Surrogate-model predictions

Q: What does surrogate r2SCAN+rVV10 give for the cubic RhSi(100)/cubic Mg$_{2}$Ge(110) interface (remark: this method failed a lab check: work of separation)?
A: The work of separation is 1.88 J/m².

Q: What does surrogate r2SCAN+rVV10 give for the monoclinic Ni$_{5}$Ge$_{3}$(100)/B2 TbMg(110) interface?
A: The work of separation is 3.06 J/m².

Q: What does surrogate r2SCAN+rVV10 give for the tetragonal La$_{2}$O$_{2}$Te(102)/tetragonal LaCuOS(001) interface?
A: The work of separation is 1.19 J/m².

Task: estimate the surrogate r2SCAN+rVV10 result for P63/mmc Co(0001) on Fm-3m CsH(100) (remark: this method failed a lab check: work of separation).
Answer: work of separation 0.41 J/m²

Task: estimate the surrogate r2SCAN+rVV10 result for the monoclinic Nb$_{2}$Se$_{3}$(10$\bar{1}$)/cubic Rb$_{2}$TeCl$_{6}$(100) interface (remark: this method failed a lab check: work of separation).
Answer: work of separation 0.23 J/m²

Task: estimate the surrogate r2SCAN+rVV10 result for the B2 TbMg(100)/tetragonal Cu$_{2}$ZnGeSe$_{4}$(001) interface (remark: this method failed a lab check: work of separation).
Answer: work of separation 2.94 J/m²

Q: What does surrogate r2SCAN+rVV10 give for the Heusler Co$_{2}$FeSi(110)/Th3P4-type Th$_{3}$Sb$_{4}$(110) interface (remark: this method failed a lab check: work of separation)?
A: The work of separation is 2.22 J/m².

Q: What does surrogate r2SCAN+rVV10 give for the cubic MgAg(111)/hexagonal CrSb(0001) interface?
A: The work of separation is 1.91 J/m².

Task: estimate the surrogate r2SCAN+rVV10 result for the cubic MgPd(110)/perovskite YScO$_{3}$(100) interface (remark: this method failed a lab check: work of separation).
Answer: work of separation 1.52 J/m²

Task: estimate the surrogate r2SCAN+rVV10 result for the cubic HfO$_{2}$(110)/cubic Ge(110) interface.
Answer: work of separation 1.17 J/m²

Q: What does surrogate r2SCAN+rVV10 give for R-3m BaGeF6(10-10) on I-42d SiO2(110)?
A: The work of separation is 1.13 J/m².

Q: What does surrogate r2SCAN+rVV10 give for Pt3Sn(111) on ZrN(001) (rock salt structure) (remark: this method has passed no lab check, and failed one on pairs that react)?
A: The work of separation is 2.88 J/m².